Estimates, from a fitted model

Hint: yttrium(III) selenide has an ML-estimated formation enthalpy of -2.10 eV/atom.
Hint: Ta₃In has an ML-estimated formation enthalpy of -0.01 eV/atom.
Hint: Na2Sr2AlF9 has an ML-estimated formation enthalpy of -3.80 eV/atom.
Hint: PH3 has an ML-estimated formation enthalpy of 0.02 eV/atom.
Hint: EuSN has an ML-estimated formation enthalpy of -1.51 eV/atom.
Hint: MgNi₂S₃ has an ML-estimated formation enthalpy of -0.79 eV/atom.
Hint: TlSe₂ (#205) has an ML-estimated formation enthalpy of -0.20 eV/atom.
Hint: Yb2Sr3W3Cl2O14 has an ML-estimated formation enthalpy of -3.02 eV/atom.